Machine-learning estimates, not calculations

| formula | theory | remark | interfacial work of separation [J/m²] |
|---|---|---|---|
| I4/mcm W5Si3(110) covered by I4/mcm Ta5Ge3(110) | ML-estimated r²SCAN+rVV10 | - | 5.28 |
| P4/mmm FeNi(100) covered by P213 CoSi(110) | ML-estimated r²SCAN+rVV10 | - | 4.25 |
| Fm-3m BaF2(111) covered by Pm-3m MgPd(110) | ML-estimated r²SCAN+rVV10 | this method failed a lab check: work of separation | 0.52 |
| P63/mcm Sc5Si3(10-10) covered by Fm-3m HfN(100) | ML-estimated r²SCAN+rVV10 | - | 2.42 |
| P-43m Cu3VS4(110) covered by Fm-3m CoSi2(110) | ML-estimated r²SCAN+rVV10 | this method failed a lab check: work of separation | 1.34 |
| Re(0001) on MoSi-ended Mo3Si(001) (A15 structure) | ML-estimated r²SCAN+rVV10 | this method has passed no lab check, and failed one on pairs that react | 4.91 |
| Fm-3m TiN(100) on Cmcm HfGe2(010) | ML-estimated r²SCAN+rVV10 | - | 1.63 |
| Aea2 Si2CN4(100) covered by I4/mcm Mo5Si3(110) | ML-estimated r²SCAN+rVV10 | this method failed a lab check: work of separation | 2.26 |
| R-3m CuRhO2(10-11) covered by P4/mmm FeNi(001) | ML-estimated r²SCAN+rVV10 | this method failed a lab check: work of separation | 3.43 |
| Pmmn Cu3Sn(001) covered by Fm-3m Pd(100) | ML-estimated r²SCAN+rVV10 | - | 3.5 |
| Pm-3m YMg(100) on P63/mmc CuS(0001) | ML-estimated r²SCAN+rVV10 | - | 4.66 |
| Pm-3m TmIn3(111) on Pm-3m CuAu3(111) | ML-estimated r²SCAN+rVV10 | - | 2.24 |
| Cu(001) coating on BeO(11−20) (wurtzite structure) | ML-estimated r²SCAN+rVV10 | this method failed a lab check: a work of adhesion's change between two substrates | 0.69 |
| R-3m RbPrSe2(0001) covered by Imm2 Cu2GeTe3(010) | ML-estimated r²SCAN+rVV10 | this method failed a lab check: work of separation | 0.36 |
| Fm-3m Au(100) on Pnma LaAsTe(001) | ML-estimated r²SCAN+rVV10 | this method failed a lab check: work of separation | 1.46 |
| I4/m Hf5Te4(110) on R-3m Sr3V2O8(01-12) | ML-estimated r²SCAN+rVV10 | this method failed a lab check: work of separation | 1.07 |
| P-31m Li2ZrF6(10-10) covered by Pnma CoB(001) | ML-estimated r²SCAN+rVV10 | this method failed a lab check: work of separation | 0.61 |
| Pmmn CuTe(001) on P4/nmm TaMoN(001) | ML-estimated r²SCAN+rVV10 | - | 1.1 |
| La(001) coating on SrMoO4(001) (scheelite structure) | ML-estimated r²SCAN+rVV10 | this method failed a lab check: a work of adhesion's change between two substrates | 1.36 |
| I4/mcm TiSb2(112) covered by Fm-3m YH2(111) | ML-estimated r²SCAN+rVV10 | - | 1.76 |
| P63/mmc Hf(0001) covered by Pm-3n V3Sb(110) | ML-estimated r²SCAN+rVV10 | - | 4.28 |
| Fm-3m BaS(100) covered by P3121 GeO2(01-11) | ML-estimated r²SCAN+rVV10 | - | 1.31 |
| Fm-3m Co2MnGe(110) covered by Pm-3m PaIr3(111) | ML-estimated r²SCAN+rVV10 | - | 4.24 |
| Cmcm ZrTe5(021) covered by Fm-3m Au(111) | ML-estimated r²SCAN+rVV10 | - | 0.91 |
| R-3m AgScO2(0001) covered by C2/m NiPS3(001) | ML-estimated r²SCAN+rVV10 | - | 0.96 |
| P21/m Bi2In4S9(001) on F-43m GaSb(110) | ML-estimated r²SCAN+rVV10 | - | 0.72 |
| P63/mmc Ti2GaN(0001) covered by P21/c Pd7Se2(001) | ML-estimated r²SCAN+rVV10 | - | 4.33 |
| Fm-3m Rb2O(100) covered by Pm-3m YbHg(110) | ML-estimated r²SCAN+rVV10 | this method failed a lab check: work of separation | 0.42 |
| Cmc21 Zn2PN3(100) covered by Cmce CoGe2(201) | ML-estimated r²SCAN+rVV10 | this method failed a lab check: work of separation | 1.23 |
| P63/mmc Os(0001) on P42/n Ag4SiO4(110) | ML-estimated r²SCAN+rVV10 | this method failed a lab check: work of separation | 2.25 |
| P4/nmm WO3(001) covered by P6/mmm LaCu2(10-11) | ML-estimated r²SCAN+rVV10 | this method failed a lab check: work of separation | 1.97 |
| Cmce Ga(100) covered by P-31c Ti6O(0001) | ML-estimated r²SCAN+rVV10 | - | 3.41 |